Learned estimates of DFT results for real and hypothetical materials (not first-principles results).

1. RhPt4Ni16Cu (P31m): ML-DFT-r2SCAN plasma frequency 5.00 eV
2. GaAuRh (C2/m): ML-DFT-r2SCAN estimated band gap 0.00 eV
3. HgRb (P-1), (011) surface: an ML model of the study of adsorption in HSE06 (starting from r²SCAN's structures) adsorption energy of H by HSE06 0.29 eV
4. Rb3GePSe7 (P-1), As_Se center: ML-r²SCAN+rVV10 with HSE06 band edges (remark: further charges may be stable) transition level above valence band (+1/0) 0.63 eV
5. Al3IrNb12 (Pmmm): ML-DFT-r2SCAN estimated band gap 0.00 eV
6. SrP2RuRh (R3), (10-11) surface: ML-DFT-r2SCAN work function 3.88 eV
7. glassy Ge19Si9Sb10Se62: ML-r²SCAN with HSE06's shift (remark: a learned potential made the glass; this method failed a lab check) estimated Tauc gap 1.61 eV
8. Sc3HfGdO8 (P2_1/c): ML-DFT-r2SCAN bulk modulus 163 GPa